Properties predicted by machine learning for materials that may not exist (not first-principles results)

Within ML-r2SCAN meta-GGA, Mo6IrPd (Pm-3, cubic) is found to have a reflectance (550 nm) of 66 %.
ZrPd7Sn2 (P-6m2) was studied in ML-r2SCAN meta-GGA, where its elastic constant (C33) equals 198 GPa.
NbO(AsO4) (P4/n, tetragonal) (absolute temperature 300 K) was studied in ML-r2SCAN meta-GGA, where its median lifetime (heat carriers) equals 10 ps.
Within ML-r2SCAN+rVV10 shifted to the HSE06 gap, Sr2SiSe2O2 (P21/m, monoclinic) is found to have an onset of direct absorption at 10 per μm of 4.9 eV.
A neutral vacant P site in Ga7AlP8 (F-43m, cubic) (P-rich) was studied in ML-r2SCAN meta-GGA, where its change of net moment equals 1.0 μB.
Sc4Sb3Se (Cmmm, orthorhombic) was studied in ML-r2SCAN meta-GGA, where its states at the Fermi level equals 0.29 per eV per atom.
Zr3NbCoBiAs (P4/nmm, tetragonal) was studied in ML-r2SCAN meta-GGA, where its elastic constant (C33) equals 206 GPa.
Ba3Ga4Au4 (Immm) was studied in ML-r2SCAN meta-GGA, where its mean interband ε2 from 800 to 2500 nm equals 36.
Within ML-r2SCAN and PBEsol+U, V3W2O9 (Pmn21, orthorhombic) is found to have a strongest infrared line's intensity of 2250 km/mol.
Mn2BaUO6 (P21/c, monoclinic) was studied in ML-r2SCAN meta-GGA, where its density equals 6.8 g/cm³.
Within ML-r2SCAN meta-GGA, La5Al2Os2Ru (P31, trigonal) is found to have a longitudinal sound speed of 3.5 km/s.
Ti2Ru3Sb2 (R3m, rhombohedral) was studied in ML-r2SCAN meta-GGA, where its hole density of states mass equals 1.0 m_e.
Within ML-r2SCAN meta-GGA, Cu2CdSeTeS3 (Cm) is found to have a hole polaron mass of 0.9 m_e.
La2Zr5Zn6Mo (P4/mmm, tetragonal) was studied in ML-r2SCAN meta-GGA, where its highest plasma frequency equals 2.9 eV.
Within ML-r2SCAN meta-GGA, Bi2ZnS4 (C2/m) is found to have a cohesive energy with spin-orbit coupling of 2.8 eV/atom.
tetragonal Si3Ge (110) [diamond structure (100)] on a tetragonal CuInSe2 (110) substrate was studied in ML-r2SCAN+rVV10, where its shortest distance across equals 2.3 Å.